Predictions of a model fitted to DFT for real and hypothetical materials (not first-principles results)

When In4Cu3Sr2 [#64] is calculated with ML-DFT-r2SCAN, the product of resistivity and electron mean free path along the most favourable axis is 16.0 ×10⁻¹⁶ Ω m².

We ran ML-r2SCAN+rVV10 on Se12H10Cl2HgN2O4 [P-1] and found that its universal anisotropy index A^U is 1.58.

We ran ML-r2SCAN+U+rVV10 and HSE06 on Fe2NaK3Cl8 [#62] and found that its reflectance R (hν < Eg) is 0.0526.

We ran ML-r2SCAN+rVV10 on Ca3Ga2SnSe7 [Fmmm] and found that its predicted V(∂Eg^dir/∂V) is 1.81 eV.

We ran ML-DFT-r2SCAN on Cu7La [C2/m] and found that its cell volume per atom is 14.7 Å3/atom.

We ran ML-DFT-r2SCAN on ReTa4Pa3Si2As4 [#107] and found that its reflectivity at 650 nm is 50.1 %.

When Ta3Ti5Ga2Ni10 [F-43m] is calculated with ML-DFT-r2SCAN, the reflectivity at 550 nm is 50.1 %.

We ran ML-r2SCAN+rVV10 shifted to the HSE06 gap on NaZn(OH)3·3H2O [#2] and found that its direct optical absorption coefficient α at λ = 589 nm is 0.0 per μm.

We ran ML-DFT-r2SCAN on Rh2CrHf3Lu3 [#160] and found that its ρλ along the worst axis is 40.3 ×10⁻¹⁶ Ω m².

When SnSrBr6 [#149] is calculated with ML-r2SCAN shifted to the HSE06 gap, the ideal solar cell efficiency for a 0.5 μm thick absorber with direct absorption only is 5.7 %.

We ran ML-HSE06 with spin–orbit coupling on In0.6875Ga0.3125As/In0.5625Al0.4375As0.9375P0.0625 on InP(110) and found that its predicted energy gap of the first layer is 0.498 eV.

We ran ML-DFT-r2SCAN on SrZn2 [P63/mmc] and found that its absorption cross section per unit volume of a small sphere in water from 700 to 1350 nm is 4.92 μm²/μm³.